These notes report only estimates from a machine-learned model of what the named methods would give, not calculations or measurements. Some random noise has been added.

In the ML-HSE06 description of the Zn_i defect directly beside an extra O atom between lattice sites in InP, the pair stabilization energy (energy saved by combining two neutral defects into a neutral complex) is 1.2 eV.
At the ML-HSE06 level, the defect-defect binding energy for the 1NN complex of interstitial O with substitutional F on the P site in zinc-blende GaP (remark: all defects neutral) is 3.3 eV.
Turning to P at a site normally held by O and an interstitial Zr atom on neighbouring sites in SiO2 (P3221) (remark: all defects neutral), the ML-HSE06 binding energy amounts to 5.6 eV.
When the As-on-O substitution in the first coordination shell of the N interstitial in SnO is treated with ML-HSE06, the complex binding energy (sum of the two neutral formation energies minus that of the neutral pair) is 0.5 eV.
Within the ML-HSE06 approximation, the association energy (energy released on pairing, with all species neutral) for a complex of the C-on-Al substitution and C occupying one O site at nearest-neighbour separation in α-Al2O3 takes the value 6.50 eV.
The ML-HSE06 prediction for the pair binding energy of a pair of adjacent defects in TiO2 (P42/mnm) comprising one N atom in an interstitial position and C substituting for Ti (remark: all defects neutral) is 1.6 eV.
Method: ML-HSE06; property: binding energy (cost of moving the two defects far apart, all species neutral); structure: a single Co interstitial as a nearest neighbour of one Bi atom in place of a host O atom in HfO2 (P21/c); value: 2.4 eV.
When a defect pair in CdTe with N on the Te sublattice next to an extra N atom between lattice sites is treated with ML-HSE06, the binding energy (drop in energy from two distant neutral defects to one neutral pair) is 2.96 eV.
